Machine-learning estimates, not calculations

estimated r2SCAN+rVV10 gives FeB-type ZrGe (001) on a full-Heusler Co2FeAl (110) substrate an ideal work of separation (W_sep) of 2.88 J/m^2.
estimated r2SCAN+rVV10 gives P21/c LaTaO4(100) on Pm-3m Rb3AuO(110) an ideal work of separation (W_sep) of 1.08 J/m^2.
estimated r2SCAN+rVV10 predicts that body-centered cubic V (110) on a pyrochlore Lu2Sn2O7 (110) substrate (remark: this method failed a lab check: work of separation) has an ideal work of separation (W_sep) of 2.6 J/m^2.
estimated r2SCAN+rVV10 gives tetragonal MoSi2 (101) on a cubic ZnS (110) substrate (remark: this method failed a lab check: work of separation) an ideal work of separation (W_sep) of 1.25 J/m^2.
estimated r2SCAN+rVV10 gives cubic AuZn (110) on a monoclinic Cu2SiSe3 (010) substrate (remark: this method failed a lab check: work of separation) an ideal work of separation (W_sep) of 1.06 J/m^2.
estimated r2SCAN+rVV10 gives tetragonal FePt (001) on a tetragonal Cu2HgGeS4 (001) substrate (remark: this method failed a lab check: work of separation) an ideal work of separation (W_sep) of 2.86 J/m^2.
estimated r2SCAN+rVV10 gives cubic TaN (100) on a tetragonal SrTiN2 (001) substrate (remark: this method failed a lab check: work of separation) an ideal work of separation (W_sep) of 0.89 J/m^2.
estimated r2SCAN+rVV10 gives orthorhombic IrSi (010) on an orthorhombic SrSn (010) substrate an ideal work of separation (W_sep) of 1.62 J/m^2.
estimated r2SCAN+rVV10 gives Ama2 Sr2SnS4(010) on Pnma Sr3SiO(100) an ideal work of separation (W_sep) of 1.55 J/m^2.
estimated r2SCAN+rVV10 gives cubic LaPd3 (111) on a face-centered cubic Ag (100) substrate an ideal work of separation (W_sep) of 2.17 J/m^2.
estimated r2SCAN+rVV10 predicts that cubic RhSi (110) on a tetragonal HgCdTe2 (100) [zincblende (110)] substrate (remark: this method failed a lab check: work of separation) has an ideal work of separation (W_sep) of 1.06 J/m^2.
estimated r2SCAN+rVV10 gives Fm-3m ZrC(100) on C2/m TaSb2(10-1) an ideal work of separation (W_sep) of 1.24 J/m^2.